None of the values below was calculated or measured; each is a machine-learned estimate of what the named method would yield. Some random noise has been added.

Turning to a monovacancy with three Be and one As substituted in its first shell in Si (Fd-3m) (remark: all defects neutral), the ML-HSE06 total cluster binding energy amounts to about 6.82 eV.
For reference, the ML-HSE06 defect binding energy (pair and separate parts all uncharged, positive means bound) for the nearest-neighbour pair of a single O interstitial and the Ag interstitial in ZnTe (F-43m) is about 1.3 eV.
The work of separation after relaxation that ML-r2SCAN+rVV10 assigns to the NiAl(110)/TiO2-ended cubic perovskite-type SrTiO3(001) stack with 8.8 atoms of C per square nanometre between the layers (remark: this method failed a lab check: a work of adhesion's change between two substrates) is about 1.0 J/m2.
For an overlayer of Sb(0001) on B-ended aluminium diboride-type ZrB2(0001) with 8.7 F atoms per square nanometre at the buried interface (remark: this method has passed no lab check, and failed one on pairs that react), ML-r2SCAN+rVV10 gives the relaxed work of adhesion as about 1.0 J/m2.
System: the WGe2 (MoSi2 type)/Si(110) heterointerface hosting a single Fe interstitial (remark: an idealized interface); functional: ML-r2SCAN; best-site segregation energy: about -1.7 eV.
